# Estimates from a network trained on simulations (not simulated directly)

ML-r2SCAN gives CaGa5In2 (Immm) a hyperbolic window width of 0.00 eV.